| crystal | symmetry | case | functional | remark | result |
|---|---|---|---|---|---|
| SrSnO3 | I4/mcm | Cl on O's site | ML-hybrid DFT (HSE06) | further charges may be stable | (0/+) thermodynamic transition level above the valence band edge 3.50 eV |
| monoclinic Hf3 N6 Sc2 | C2/m | - | ML-DFT (r2SCAN) | - | ion-clamped dielectric constant (r²SCAN) 9.1 |